A fitted model's guesses for real and hypothetical materials:

Calculations on GdOF (#31) (at 300 kelvin) with ML-r²SCAN+U yield a tunnelling percent of conductivity of 5.1. With ML-r2SCAN, we obtain for Zr₂LaPt₄Sb₄ (#121) a reflectance below the gap of 0.372. Calculations on Ba₄NbTe₄ (#137) with ML-r²SCAN+rVV10 yield a lowest plasma frequency of 0.57 eV. Calculations on the hydrogen interstitial in BaGeSiS₄ (#11) (in the growth environment that most promotes this defect) with ML-r²SCAN+rVV10 with HSE06 band edges (remark: further charges may be stable) yield a formation energy with Fermi level at valence band top (charge -1) of 3.53 eV.